Surrogate-model predictions for real and hypothetical materials

| formula | symmetry | theory | total (electronic + ionic) dielectric constant |
|---|---|---|---|
| Ga(OH)F2 | Pnma | ML-r2SCAN and HSE06 | 7.3 |
| ordered Ga0.125Al0.875N | Cm | ML-DFT (r2SCAN) | 8.4 |
| LiBO2 | I-42d | ML-DFT (r2SCAN) | 7.2 |
| AgGeF6 | P-1 | ML-PBEsol+U | 6.43 |
| Mg2ZrMn2NiO8 | Pmn21 | ML-r2SCAN+U, with HSE06's ε∞ | 13.3 |
| Ca3CrO6 | P1 | ML-DFT (r2SCAN) | 15.2 |
| Na3Cr13Ge2O34 | P21 | ML-r2SCAN+U, with HSE06's ε∞ | 12.6 |
| La2GeP2O10 | P63/mmc | ML-r2SCAN+U and HSE06 | 10.7 |
| Sc2SnSe4 | I-4c2 | ML-r2SCAN and r2SCAN+rVV10 | 53.6 |
| Lu2Zn2O5 | I41/a | ML-DFT (r2SCAN) | 14.8 |
| barium titanium trisulfide | Cc | ML-r2SCAN and HSE06 | 37.9 |
| LaCuS2 | P21/c | ML-r2SCAN and HSE06 | 17.2 |